Surrogate-model predictions

crystal, space group, system, method, result
rock-salt MgO, -, C_Mg-I_O complex, estimated HSE06, fixed-charge binding energy for C_Mg(-1) + I_O(+1) → C_Mg–I_O(0) 2.56 eV
4H-SiC, -, Zn replacing a Si atom beside a Sn atom occupying a Si site, ML-HSE06, charge-neutral pair binding energy 0.02 eV
theta-Al2O3, -, C_O-N_O pair, ML-predicted HSE06, "binding energy, neutral complex from neutral partners 1.83 eV"
β-Ga2O3, -, one F atom in an interstitial position with Be on the Ga sublattice as its nearest neighbour, estimated HSE06, binding energy of the -2 complex -0.2 eV
monoclinic HfO2, -, As on Hf's site next to Se on O's site, ML-estimated HSE06, binding energy for As_Hf(-1) + Se_O(0) → As_Hf–Se_O(-1) 1.13 eV
wurtzite ZnO, -, arsenic replacing a zinc atom paired with scandium at a zinc site, ML-estimated HSE06, binding energy for As_Zn(+3) + Sc_Zn(+1) → As_Zn–Sc_Zn(+4) -1.34 eV
rutile TiO2, P42/mnm, F substituting for O next to Sc on the Ti site, surrogate HSE06, binding energy (positive if they attract) (Fermi level at mid-gap) 0.07 eV
monoclinic ZrO2, P21/c, nearest-neighbour configuration of Li at an interstitial site and an extra Li atom between lattice sites, ML-predicted HSE06, binding energy (positive if they attract) (Li_i(+1) + Li_i(+1) → Li_i–Li_i(+2)) -0.02 eV
wurtzite GaN, P63mc, complex of an interstitial Cu atom and an extra F atom between lattice sites at nearest-neighbour separation, ML-predicted HSE06, binding energy of the neutral pair 3.45 eV
"SiGe, ordered as zinc blende (the real alloy is random)", -, "Bi replacing a Si atom next to an extra, interstitial Be atom", estimated HSE06, binding energy (positive if they attract) (Bi_Si(+1) + Be_i(0) → Bi_Si–Be_i(+1)) 0.35 eV
diamond cubic Si, Fd-3m, "N in place of one Si atom paired with an extra, interstitial Si atom", ML-predicted HSE06, pair binding energy (N_Si(-1) + Si_i(0) → N_Si–Si_i(-1)) 3.81 eV
zinc-blende GaAs, F-43m, 1NN complex of the Li_i defect with interstitial O, ML-HSE06, association energy for Li_i(+1) + O_i(0) → Li_i–O_i(+1) 0.26 eV